Surrogate-model predictions

Q: What does ML-estimated r²SCAN give for Ti diffusing interstitially in disilicon dinitride oxide [Cmc2_1] (orthorhombic, +4 charge state)?
A: The migration barrier is 1.18 eV.

Q: What does ML-HSE06 give for K on the Hf site paired with a Si antisite on the Hf site in zircon-type hafnium orthosilicate?
A: The binding energy for K_Hf⁰ + Si_Hf⁰ -> (K_Hf-Si_Hf)⁰ (positive means attraction) is 1.63 eV.

Q: What does surrogate HSE06 give for a substitutional Be atom paired with a substitutional Sc atom in carbon [Fd-3m]?
A: The binding energy for Be_C¹⁻ + Sc_C⁰ -> (Be_C-Sc_C)¹⁻ (positive means attraction) is 4.17 eV.

Task: estimate the surrogate HSE06 result for Nb on the Ti site paired with Te on the O site in anatase (titania) (remark: shallow levels aren't counted).
Answer: Ec − ε(8+/7+) 3.18 eV

Q: What does estimated HSE06 give for I on the O site paired with Mg on the Zr site in zircon (ZrSiO4)?
A: The binding energy for Fermi level at the valence band maximum (positive means attraction) is 2.18 eV.

Task: estimate the ML-HSE06 result for N on O's site next to interstitial Cr in monoclinic HfO2 [P21/c] (remark: shallow levels aren't counted).
Answer: ε(1-/2-) − Ev 5.25 eV

Task: estimate the ML-predicted HSE06 result for Na on the Ga site paired with Se on the As site in ZB gallium(III) arsenide (remark: shallow levels aren't counted).
Answer: ε(0/1-) − Ev 0.07 eV

Q: What does estimated HSE06 give for Fe on the Ga site paired with Te on the As site in CuAu-type InGaAs2 (an ordered alloy)?
A: The binding energy for Fermi level at the valence band maximum (positive means attraction) is 0.19 eV.

Q: What does ML-HSE06 give for Be on the Zr site paired with Si on the O site in monoclinic zirconium dioxide (remark: shallow levels aren't counted)?
A: The ε(6+/4+) − Ev is 0.77 eV.

Q: What does surrogate HSE06 give for Cl on the N site paired with S on the N site in boron nitride [F-43m]?
A: The binding energy for neutral pair from neutral constituents (positive means attraction) is 0.27 eV.

Q: What does ML-HSE06 give for Na on the Mo site paired with Sn on the Mo site in molybdenite (molybdenum disulphide) [P6_3/mmc]?
A: The binding energy for Fermi level in the middle of the gap (positive means attraction) is 0.39 eV.

Q: What does surrogate HSE06 give for Al on the Si site paired with C in an interstitial position in α-quartz silicon dioxide?
A: The binding energy for Al_Si¹⁻ + C_i¹⁺ -> (Al_Si-C_i)⁰ (positive means attraction) is 1.53 eV.